| formula | space group | method | result |
|---|---|---|---|
| Y2MnHfTe6 | P21/c | ML-hybrid DFT (HSE06) | electronic contribution to the dielectric constant 10.5 |
| C7H8O2S2 | C2, monoclinic | ML-r2SCAN and r2SCAN+rVV10 | electronic contribution to the dielectric constant 3.08 |
| Sr3LaBiS6 | R-3c, rhombohedral | ML-hybrid DFT (HSE06) | electronic contribution to the dielectric constant 5.89 |
| SrTh(CrO3)2 | Pmn21, orthorhombic | ML-hybrid DFT (HSE06) | electronic contribution to the dielectric constant 4.73 |
| ZnBe4O5 | Cmc21, orthorhombic | ML-hybrid DFT (HSE06) | electronic contribution to the dielectric constant 3.09 |
| In3NbSe2S2 | Cmm2, orthorhombic | ML-DFT (r2SCAN) | electronic contribution to the dielectric constant 8.6 |
| SiS3 | P-1, triclinic | ML-r2SCAN and r2SCAN+rVV10 | electronic contribution to the dielectric constant 4.49 |
| CsY5Te8 | C2/m, monoclinic | ML-HSE06, on the structure from r2SCAN+rVV10 | high-frequency dielectric constant (HSE06) 6.78 |
| NaTmS2 | R-3m, rhombohedral | ML-hybrid DFT (HSE06) | electronic contribution to the dielectric constant 4.62 |
| Ba2CaAg2S4 | C2/m, monoclinic | ML-DFT (r2SCAN) | electronic part of the relative permittivity at the r²SCAN level 5.66 |
| Sr3MoO6 | R-3, rhombohedral | ML-r2SCAN+U | electronic contribution to the dielectric constant 3.86 |
| scheelite-type AgReO4 | - | ML-hybrid DFT (HSE06) | electronic contribution to the dielectric constant 3.89 |
| Na2BiSbSe4 | C2, monoclinic | ML-r2SCANh | electronic contribution to the dielectric constant 9.4 |
| Zn3(PO4)2 | P21/c, monoclinic | ML-DFT (r2SCAN) | electronic contribution to the dielectric constant 2.86 |
| ZnCoGe2O6 | P-1 | ML-r2SCAN+U and HSE06 | electronic contribution to the dielectric constant 3.57 |
| Sn2GeO4 | Pc | ML-DFT (r2SCAN) | electronic part of the relative permittivity at the r²SCAN level 5.08 |